{"compound": "gamma-Ba4Ta2O9", "space_group": "P63/m", "system": "Cl_O", "method": "ML-HSE06 hybrid DFT", "remark": "further charges may be stable", "acceptor level (−1/0) above Ev [eV]": 4.88}
{"compound": "(111) Y2O3 surface", "space_group": "Ia-3", "method": "ML-r²SCAN+rVV10", "ionization energy [eV]": 5.72}
{"compound": "KSeF5", "space_group": "I422", "method": "ML-r2SCAN meta-GGA", "me* [m₀]": 2.13}
{"compound": "Ba3Zn4", "space_group": "Cmcm", "method": "ML-r²SCAN+rVV10", "shear modulus G [GPa]": 7.7}
{"compound": "Ta3V8In", "space_group": "P3m1", "method": "ML-r2SCAN meta-GGA", "ωp [eV]": 2.47}
{"compound": "(11-2) CsHf4Mg2Ge3NO15 surface", "space_group": "Cm", "method": "ML-r2SCAN meta-GGA", "surface formation energy [J/m2]": 1.08}
{"compound": "MnP4", "space_group": "P-1", "system": "Te on P's site, in the growth that favours it most", "method": "ML-r²SCAN with HSE06 band edges", "remark": "further charges may be stable", "energy of defect formation with the Fermi level at the gap centre [eV]": 1.51}
{"compound": "non-crystalline Si32.3B7.6O28.2N31.9", "method": "ML-r²SCAN with HSE06's shift", "remark": "a learned potential made the glass; this method failed a lab check", "estimated Tauc bandgap Eg [eV]": 4.99}
{"compound": "stack with a mixed oxide of calcium (50%) and gallium (50%) between amorphous SiO2 and amorphous HfO2", "method": "ML-r2SCAN meta-GGA", "remark": "a learned potential made the glass; this method failed a lab check; the HfO2 is largely crystalline", "gate threshold voltage shift [V]": -0.456}
{"compound": "Nb2PdGa", "space_group": "P4/mmm", "system": "(101) surface", "method": "ML-r2SCAN meta-GGA", "electron work function [eV]": 4.17}
{"compound": "NiSi2(111)/single-layer arsenene", "method": "ML-r²SCAN+rVV10 with HSE06 band edges", "remark": "this method failed a lab check", "electron barrier height [eV]": 0.75}
{"compound": "Ti-ended 211 MAX-structured Ti2AlC(0001) with an Os(0001) overlayer", "method": "ML-r²SCAN+rVV10", "remark": "this method failed a lab check", "separation work [J/m2]": 6.13}
{"compound": "Sr4Sb2N", "space_group": "I4/mmm", "method": "ML-r²SCAN+rVV10", "incompressibility [GPa]": 42.8}
{"compound": "cubic BaF2(111)/orthorhombic Ta3N5(110) junction", "method": "ML-r²SCAN+rVV10 with HSE06 band edges", "barrier height for holes going from BaF2 to Ta3N5 [eV]": -4.48}
{"compound": "LiOCN", "space_group": "P21/m", "system": "(10-3) surface", "method": "ML-r²SCAN+rVV10", "ionization energy [eV]": 6.46}
{"compound": "Fm-3m Ag(111) on Ibam SiSe2(010)", "method": "ML-r²SCAN+rVV10 with HSE06 band edges", "remark": "this method failed a lab check", "electron barrier height [eV]": 0.35}